Estimates for ideal, clean interfaces

Compound & Theory & Remark & Work of separation [J/m²] \\
\hline
YZn(100) on a Bi$_{2}$Ru$_{2}$O$_{7}$(100) substrate & ML-predicted r2SCAN+rVV10 & - & 6.45 \\
Im-3m Na(110) on P63/mmc K3As(0001) & ML-predicted r2SCAN+rVV10 & this method failed a lab check: work of separation & 0.33 \\
Ta(110)/RhSi(110) (FeSi structure) stack & ML-predicted r2SCAN+rVV10 & this method has passed no lab check, and failed one on pairs that react & 4.2 \\
YAg(110) on a Ge(110) substrate & ML-predicted r2SCAN+rVV10 & this method failed a lab check: work of separation & 2.42 \\
Cs$_{2}$ZrCl$_{6}$(100) on a Si$_{2}$CN$_{4}$(100) substrate & ML-predicted r2SCAN+rVV10 & - & 0.19 \\
BaSnO$_{3}$(110) on a BaZrO$_{3}$(110) substrate & ML-predicted r2SCAN+rVV10 & - & 3.28 \\
TaMoN(001) on a HfS$_{2}$(0001) substrate & ML-predicted r2SCAN+rVV10 & this method failed a lab check: work of separation & 1.13 \\
Im-3m Mo(100) on Fm-3m KH(110) & ML-predicted r2SCAN+rVV10 & this method failed a lab check: work of separation & 1.12 \\
I4/mcm Nb5Si3(101) on Pm-3m Ti3AlC(111) & ML-predicted r2SCAN+rVV10 & - & 4.51 \\
MgH$_{2}$(100) on a CuPN$_{2}$(101) substrate & ML-predicted r2SCAN+rVV10 & - & 1.67 \\
bcc W(110) on a NdRhO$_{3}$(100) substrate & ML-predicted r2SCAN+rVV10 & this method failed a lab check: work of separation & 4.23 \\
Al(111)/W-terminated W$_{2}$B(001) (CuAl2 structure) stack & ML-predicted r2SCAN+rVV10 & this method has passed no lab check, and failed one on pairs that react & 4.41 \\
Nb$_{5}$Ge$_{3}$(211) on a Li(100) substrate & ML-predicted r2SCAN+rVV10 & - & 1.9 \\
LiPb(11-20) on a CdCN$_{2}$(11-20) substrate & ML-predicted r2SCAN+rVV10 & this method failed a lab check: work of separation & 1 \\
Pnma TcP3(100) on R-3 MgPdF6(01-12) & ML-predicted r2SCAN+rVV10 & - & 1.22 \\
In(101)/YSi(111) (CrB structure) stack & ML-predicted r2SCAN+rVV10 & this method has passed no lab check, and failed one on pairs that react & 1.35 \\
Pnma Sr2Si(010) on P-3m1 ZrS2(0001) & ML-predicted r2SCAN+rVV10 & - & 1.23 \\
Ti$_{5}$Te$_{4}$(110) on a NbPd$_{3}$(101) substrate & ML-predicted r2SCAN+rVV10 & - & 2.2 \\
VB$_{2}$(10-11) on a NiSb$_{2}$(010) substrate & ML-predicted r2SCAN+rVV10 & - & 1.35 \\
K(110)/HfC(110) (rock salt structure) stack & ML-predicted r2SCAN+rVV10 & this method has passed no lab check, and failed one on pairs that react & 1.17 \\
BaH$_{2}$(001) on a Ca$_{4}$As$_{2}$O(101) substrate & ML-predicted r2SCAN+rVV10 & - & 0.87 \\
Ir(111) on a Ti$_{2}$N(210) substrate & ML-predicted r2SCAN+rVV10 & - & 5.25 \\
Pm-3m LaPd3(100) on I4/mcm TlInSe2(211) & ML-predicted r2SCAN+rVV10 & this method failed a lab check: work of separation & 1.59 \\
YZn(111) on a Ca(111) substrate & ML-predicted r2SCAN+rVV10 & - & 1.56 \\
Im-3m Na(111) on P213 PtAl(111) & ML-predicted r2SCAN+rVV10 & - & 1.65 \\
Ti(0001)/Ta$_{2}$Si(112) (CuAl2 structure) stack & ML-predicted r2SCAN+rVV10 & this method has passed no lab check, and failed one on pairs that react & 4.65 \\
P-3m1 PtSe2(0001) on P6/mmm LaCu2(0001) & ML-predicted r2SCAN+rVV10 & - & 1.66 \\
P4/mmm MnIr(110) on Pnma CsPbBr3(010) & ML-predicted r2SCAN+rVV10 & this method failed a lab check: work of separation & 1.22 \\
TiC(100) on a HfH$_{2}$(101) substrate & ML-predicted r2SCAN+rVV10 & - & 2.56 \\
InSb(100) on a NiF$_{2}$(100) substrate & ML-predicted r2SCAN+rVV10 & - & 0.5 \\
V$_{3}$Ge(111) on a PtIn$_{2}$(111) substrate & ML-predicted r2SCAN+rVV10 & - & 2.69 \\
NbRu(101) on a GaAs(110) substrate & ML-predicted r2SCAN+rVV10 & this method failed a lab check: work of separation & 2.46 \\